Neural-network predictions (not simulated directly).

formula & symmetry & case & method & remark & result \\
\hline
hexagonal BaAl₂O₄ & P6₃22 & - & ML-r2SCAN meta-GGA & - & shear modulus 45.0 GPa \\
tetragonal Nb₂Rh(301) surface & I4/mmm & - & ML-r2SCAN meta-GGA & - & surface energy 2.28 J/m² \\
trigonal Ti₃N₄ & P31c & titanium on the nitrogen site (Ti_N) & ML-HSE06 hybrid DFT & further charges may be stable & transition level above valence band (0/-1) 1.62 eV \\
tetragonal LiLaMg₂ & P4̄m2 & - & ML-r2SCAN meta-GGA & - & mean linear thermal expansion at 300 K 19.8 ppm/K \\
TiC/diamond(110) & - & - & ML-r2SCAN meta-GGA & - & interface energy 3.78 J/m² \\
LiMg2Pt5 & I4/mmm & (118) surface & ML-r2SCAN meta-GGA & - & work function 4.43 eV \\
WNi₄/AlGaN₂(0001̄) & - & - & ML-r²SCAN with HSE06 band edges & this method failed a lab check & electron barrier 2.31 eV \\
orthorhombic Ba₂HgSe₃ & Pnma & temperature: 300 & ML-r2SCAN meta-GGA & - & mean lattice thermal conductivity with one isotope of each element at 300 K by the Boltzmann equation in r2SCAN 0.81 W/(m K) \\